Estimated by a model fitted to DFT

Within ML-estimated r²SCAN+rVV10, an InP (111)B/BaSe₃ (100) junction is found to have a work of separation (WoS) of 1.3 J/m2.
Zn (0001) on Zr-ended orthorhombic perovskite-structured SrZrO₃ (101) was studied in ML-estimated r²SCAN+rVV10 (remark: this method failed a lab check: a work of adhesion's change between two substrates), where its interfacial cleavage energy equals 0.8 J/m2.
Within ML-estimated r²SCAN+rVV10, a ZrAl₃ (001)/YAg (100) junction is found to have a work of separation (WoS) of 2.7 J/m2.
a TaO₂ (100)/PtGe₂ (010) junction was studied in ML-estimated r²SCAN+rVV10, where its work of separation (WoS) equals 0.85 J/m2.
Within ML-estimated r²SCAN+rVV10, a cubic ZnS (111)A/LiNbO₂ (0001) junction is found to have a work of separation (WoS) of 0.78 J/m2.
I4/mmm TiGa3(101) on I4/mcm Mo5Si3(110) was studied in ML-estimated r²SCAN+rVV10, where its work of separation (WoS) equals 3.71 J/m2.
a GdScO₃ (100)/CaTiO₃ (010) junction was studied in ML-estimated r²SCAN+rVV10, where its work of separation (WoS) equals 1.74 J/m2.
Within ML-estimated r²SCAN+rVV10, P4/nmm LaCuOS(001) on I-4 Cu2ZnSnSe4(100) is found to have a work of separation (WoS) of 0.9 J/m2.
a KTaO₃ (100)/CsO (011) junction was studied in ML-estimated r²SCAN+rVV10, where its work of separation (WoS) equals 0.29 J/m2.
a FeNi₃ (110)/β-W (110) junction was studied in ML-estimated r²SCAN+rVV10, where its work of separation (WoS) equals 5.04 J/m2.
a Cu₂GeTe₃ (101)/LaNi₂ (100) junction was studied in ML-estimated r²SCAN+rVV10, where its work of separation (WoS) equals 2.46 J/m2.
Pb (111) on rhenium diboride-structured ReB₂ (11−20) was studied in ML-estimated r²SCAN+rVV10 (remark: this method has passed no lab check, and failed one on pairs that react), where its interfacial cleavage energy equals 2.14 J/m2.
Within ML-estimated r²SCAN+rVV10, P-6m2 WN(10-10) on P4/nmm CaHCl(001) (remark: this method failed a lab check: work of separation) is found to have a work of separation (WoS) of 0.34 J/m2.
Within ML-estimated r²SCAN+rVV10, a Pt (110)/BiOCl (001) junction (remark: this method failed a lab check: work of separation) is found to have a work of separation (WoS) of 0.72 J/m2.
Within ML-estimated r²SCAN+rVV10, a Co₂MnGe (100)/NdSe (100) junction is found to have a work of separation (WoS) of 2.53 J/m2.
a Sr₂Ru₃O₁₀ (100)/Rb₂S (111) junction was studied in ML-estimated r²SCAN+rVV10 (remark: this method failed a lab check: work of separation), where its work of separation (WoS) equals 0.56 J/m2.
a Ti₃SiC₂ (0001)/YB₄ (110) junction was studied in ML-estimated r²SCAN+rVV10, where its work of separation (WoS) equals 4.54 J/m2.
a TmAu (111)/MgBr₂ (0001) junction was studied in ML-estimated r²SCAN+rVV10 (remark: this method failed a lab check: work of separation), where its work of separation (WoS) equals 0.61 J/m2.
Within ML-estimated r²SCAN+rVV10, a Sc₃InN (100)/Ca₂Sn (100) junction (remark: this method failed a lab check: work of separation) is found to have a work of separation (WoS) of 1.38 J/m2.
Within ML-estimated r²SCAN+rVV10, Pm-3m TmTl(100) on Pm-3m HoHg(110) is found to have a work of separation (WoS) of 2.18 J/m2.
Within ML-estimated r²SCAN+rVV10, a SmRh (111)/Mo₂N (001) junction is found to have a work of separation (WoS) of 3.23 J/m2.
Within ML-estimated r²SCAN+rVV10, a hexagonal La (0001)/Tb (0001) junction is found to have a work of separation (WoS) of 1.94 J/m2.
a GdNbO₄ (010)/Fe₂O₃ (01-12) junction was studied in ML-estimated r²SCAN+rVV10, where its work of separation (WoS) equals 1.91 J/m2.
a SrHg (100)/Nb₆C₅ (021) junction was studied in ML-estimated r²SCAN+rVV10, where its work of separation (WoS) equals 1.9 J/m2.
Within ML-estimated r²SCAN+rVV10, a PtS (112)/SnO₂ (100) junction is found to have a work of separation (WoS) of 0.88 J/m2.
Within ML-estimated r²SCAN+rVV10, Zn(0001) on SiO2(110) (rutile structure) (remark: this method failed a lab check: a work of adhesion's change between two substrates) is found to have an interfacial cleavage energy of 0.54 J/m2.
Fm-3m LuS(100) on P4/mmm FePd(001) was studied in ML-estimated r²SCAN+rVV10, where its work of separation (WoS) equals 2.65 J/m2.
Within ML-estimated r²SCAN+rVV10, P63/mcm Ti5Si3(10-11) on P6/mmm YGa2(0001) is found to have a work of separation (WoS) of 2.78 J/m2.
Within ML-estimated r²SCAN+rVV10, a ZrB₂ (10-11)/Li₂AgSb (110) junction (remark: this method failed a lab check: work of separation) is found to have a work of separation (WoS) of 1.86 J/m2.
Within ML-estimated r²SCAN+rVV10, Pmmn Cu3Ge(001) on Fm-3m ZrN(100) is found to have a work of separation (WoS) of 1.92 J/m2.
Within ML-estimated r²SCAN+rVV10, an AlTi₄N₃ (0001)/NiGe (011) junction is found to have a work of separation (WoS) of 3.74 J/m2.
Within ML-estimated r²SCAN+rVV10, Ni (001) on orthorhombic perovskite-structured LaInO₃ (001) (remark: this method failed a lab check: a work of adhesion's change between two substrates) is found to have an interfacial cleavage energy of 2.1 J/m2.